Machine-learning estimates, not calculations

| crystal | symmetry | system | functional | remark | result |
|---|---|---|---|---|---|
| HfO2 | Pca21 | Al_Hf-Li_Hf complex | ML-estimated HSE06 | shallow levels aren't counted | energy of the -1/-2 transition above the valence band top 1.44 eV |
| β-Ga2O3 | - | interstitial C next to interstitial Ga | ML-estimated HSE06 | shallow levels aren't counted | ε(+3/+1) above the valence band maximum 3.37 eV |